* crystalline NbTaC2 on amorphous HfO2: ML-r2SCAN (remark: a learned potential made the glass) ideal work of separation with unrelaxed surfaces 1.8 J/m^2